SrGe$_{0.25}$Sn$_{0.75}$O$_{3}$/SrSnO$_{3}$ heterojunction, (001) orientation, at the in-plane lattice constant of CaZr$_{0.75}$Ti$_{0.25}$O$_{3}$
functional: an ML model of a dielectric-dependent hybrid + SOC
remark: this method failed a lab check
valence band offset (SrSn$_{0.75}$Ge$_{0.25}$O$_{3}$ relative to SrSnO$_{3}$): 0.19 eV

Ca2In on Si(110), with segregated In
functional: ML-r2SCAN with HSE06 band edges
remark: this method failed a lab check
Φ$_{Bn}$: 0.57 eV

Mg$_{4}$PoSb$_{4}$As$_{2}$Se$_{6}$ (C2, No. 5)
functional: ML-r2SCAN+rVV10
m$_{h}$: 0.35 m_0

Sc2PSe (P63/mmc), Se migration by the interstitial mechanism, path: the easiest
functional: ML-r2SCAN on a learned potential's paths
activation energy for migration: 0.62 eV

amorphous ZrO$_{2}$ covered by Nb$_{3}$Sc
functional: ML-r²SCAN
remark: a learned potential made the glass
work of separation with slabs frozen at the interface geometry: 4.14 J m-2

CuIn$_{8}$Tl$_{7}$Mg$_{7}$Ca$_{7}$ (P$\bar{6}$2m, No. 189)
functional: ML-r²SCAN
formation energy per atom: -0.35 eV/atom

LiHSO$_{4}$ (lithium hydrogen sulfate) (Pc, No. 7), (010) face
functional: ML-r2SCAN+D4
E$_{surf}$: 0.33 J m-2

Pt$_{3}$Pd$_{6}$Zn$_{3}$Al$_{20}$Sc (P4/mmm, No. 123)
functional: ML-GGA-PBEsol
electron-phonon resistivity at 300 K: 11.0 micro-ohm cm

Mg$_{7}$La$_{6}$Li$_{2}$SiTe$_{19}$ (C2/c, No. 15)
functional: ML-GW (G₀W₀@r2SCAN)
estimated band gap: 1.89 eV

TiMo5Ge2 (P-4m2), (100) surface
functional: ML-r²SCAN
workfunction: 4.20 eV

TaON (P21/c)
functional: ML-G₀W₀@HSE06 with spin-orbit coupling
estimated band gap: 3.23 eV

LaTlAs$_{2}$S$_{6}$ (P2$_{1}$/c, No. 14)
functional: ML-r2SCAN+rVV10
m$_{h}$: 1.41 m_0

InAg3Bi2Te4Se3 (P-1)
functional: ML-HSE06, on the structure from r2SCAN
ε$_{∞}$ (HSE06): 15.3

Cu$_{4}$Ca$_{3}$O$_{7}$ (R3m, No. 160)
functional: ML-r2SCAN+U
formation energy per atom: -1.80 eV/atom

a-SiO$_{2}$/a-HfO$_{2}$ heterostructure with a ternary oxide interlayer of 75 cation% Nd and 25 cation% Yb
functional: ML-r²SCAN
remark: a learned potential made the glass; this method failed a lab check; the HfO2 is largely crystalline
threshold-voltage change (ΔV$_{TH}$): -0.506 V

Zn$_{2}$AgSr$_{2}$ (C2/m, No. 12), (100) face
functional: ML-r²SCAN
workfunction: 2.57 eV